The following values are all machine-learning estimates of the named functional's results, rather than calculations or measurements. Some random noise has been added.

With estimated DFT (r2SCAN), the segregation energy (final minus initial energy as the dopant leaves the semiconductor interior for the best interface site) for substitutional bismuth on the Si site at the interface of SiGe (110) with an overlayer of YGa₆ (remark: an idealized interface) is -1.1 eV.
The table lists the estimated hybrid DFT (HSE06) binding energy of the complex (energy released on pairing) for neutral pair from neutral constituents for Cr on Si's site next to Sn on Ge's site in zinc-blende SiGe (F-43m, an ordered alloy) as about 0.4 eV.
Modelling the interface between Cd (0001) and matlockite-structured LaOBr (001) containing 2.3e14 hydrogen atoms per square centimetre (remark: this method failed a lab check: a work of adhesion's change between two substrates) with estimated r2SCAN+rVV10, one finds that the relaxed separation work is about 0.25 J m-2.
Next is the Cr (110)/rock salt-structured VN (110) junction incorporating sulfur at 4.2 atoms per nm² (remark: this method has passed no lab check, and failed one on pairs that react), where estimated r2SCAN+rVV10 puts the relaxed adhesion energy (work per area to split the interface, minimized over which surface keeps the impurity) at 1.1 J m-2.
Here the binding energy (positive if they attract) (between neutral defects) for a complex of Bi on the C site and Au on the Si site in 4H-SiC (P63mc) is given by estimated hybrid DFT (HSE06) as 3.81 eV.
System: the Cu (001)/α-MoB-structured MoB (112) interface after the addition of 1.4e15 atoms/cm² of boron (remark: not checked against measurements); functional: estimated DFT (r2SCAN); work of adhesion (energy per area to part the interface into relaxed surfaces, leaving the impurity where the energy is lower): 2.8 J m-2.
This section concerns a F substitutional on As neighboring an Au substitutional on B in cubic BAs (F-43m), whose binding energy of the complex (neutral pair from neutral constituents, positive = bound) in estimated hybrid DFT (HSE06) is 3.3 eV.
Modelling P(O)–B(Hf) in m-HfO2 with estimated hybrid DFT (HSE06), one finds that the pairing energy for neutral defects (positive = bound) is 3.2 eV.
For a substitutional antimony atom at the plane of contact between TaSi₂ and Ge (110) (remark: an idealized interface), estimated DFT (r2SCAN) gives the bulk-to-interface transfer energy (dopant energy at the best interface site minus that in the semiconductor) as -1.39 eV.
Result for a single boron interstitial held at the vacancy-dopant cluster SnV in diamond-cubic Ge (Fd-3m), estimated hybrid DFT (HSE06) level, capture energy (drop in energy on adding one neutral interstitial to the neutral cluster): 5.1 eV.
In the estimated hybrid DFT (HSE06) description of Sb on Ge's site next to Sn on Si's site in zinc-blende SiGe (F-43m, an ordered alloy), the complex binding energy for neutral pair from neutral constituents (isolated defects minus complex) is 0.4 eV.
This section concerns the C-Ta pair (C_i–Ta_i) in α-germanium, whose pairing energy (positive if bound) for neutral pair from neutral constituents in estimated hybrid DFT (HSE06) is 2.2 eV.
With exchange and correlation described by estimated hybrid DFT (HSE06), the attachment energy (one extra neutral interstitial joining a neutral cluster, positive if bound) for the defect in diamond-cubic Ge (Fd-3m) made by adding the copper interstitial to the dopant-decorated vacancy N4V is 1.5 eV.
Within the estimated DFT (r2SCAN) approximation, the best-site segregation energy for the Lu₀.₈Ti₀.₂O₁.₆/Si (001) heterointerface hosting substitutional antimony (remark: an idealized interface; a learned potential made the glass) takes the value -0.6 eV.
For the Eb (positive = bound) for neutral pair from neutral constituents for the Zn-N pair (Zn_Zr–N_O) in zircon-type ZrSiO4, the estimated hybrid DFT (HSE06) value is 1.30 eV.
